Approximate values from a learned model for possibly hypothetical materials (not calculations)

According to ML-r2SCAN+rVV10, K3AgSe2 [R-3c] has a volume of 34.8 Å³ per atom. At the ML-DFT-HSE06 level, AgS2InTe4 [I-42m] shows a volume of 32.2 Å³ per atom.